Estimates, from a fitted model

Columns: ML-estimated band-gap energy [eV]; ML-estimated dielectric constant; ML-estimated enthalpy of formation from the elements [eV per atom]; ML-estimated volume per atom [Å³]; ML-estimated thermal conductivity [W/(m K)]
GaAs0.81Bi0.19 (F-43m) 0.52, 16, -0.31, 24.1, 6.6
Cs0.39K0.61SnI3 1.5, 24, -0.98, 42.6, 0.31
SrNbCu2Se4 (I222) 1.9, 10, -0.96, 24.5, 1.1
YbBiSSeO 0.67, 45, -1.68, 21.0, 1.1
RbAg5P2O8 2.7, 9, -1.48, 14.66, 0.8
Al8Te6P2Se11 2.1, 9, -0.67, 28.4, 1.2
BaMg4.7Cd0.3Sb4 0.72, 21, -0.66, 29.0, 1.5
Ga2CuMnO6 2.0, 14, -1.82, 10.39, 4.2
Zn0.8Mn0.2Ga2Se4 2.4, 10, -0.80, 24.2, 2.8
Rb2CoPO4 3.4, 6.9, -2.18, 16.95, 1.7
Nd3Hg0.025Mg0.475SiS7 2.7, 16, -1.92, 22.1, 1.0
Cs2GeSe2.55Ag0.45 2.3, 8, -0.99, 35.1, 0.39
Cd0.2Ga0.9Sb0.8Te0.1 0.69, 16, -0.22, 28.5, 4.1
MgAg6Se4 (P63mc) 1.0, 15, -0.36, 21.7, 0.27
Ba0.04Sr1.96Pb 0.38, 24, -0.62, 38.9, 0.71
In6Pd2Se11 1.3, 14, -0.57, 26.5, 1.8
Zn4.4GaSn0.6O7 3.0, 10, -1.90, 11.71, 9
Ba1.2Eu0.8InSbSe5 1.7, 21, -1.31, 29.4, 0.51
Sn0.35B0.65 1.2, 16, 0.11, 12.62, 52
NaZr6NbN10 1.8, 42, -1.62, 12.37, 4.9
LaMn5.6Ca1.4O12 1.7, 17, -2.48, 10.98, 2.4
LaHf3N5 1.7, 44, -1.86, 13.34, 4.5
Ga2CoS3.22Se0.78 2.0, 10, -0.82, 20.8, 3.7
Tb6MgGe0.2Si1.8S14 2.7, 15, -1.88, 21.0, 1.0